Machine-learning estimates (not simulated directly):

We ran ML-r2SCAN+rVV10 on Na2In(CO3)2(OH) [P1, No. 1] and found that its shear modulus is 24.0 GPa.

We ran ML-r2SCAN+rVV10 on a-Y0.7K0.3O0.92N0.19 (remark: a learned potential made the glass) and found that its density is 4.48 g/cm³.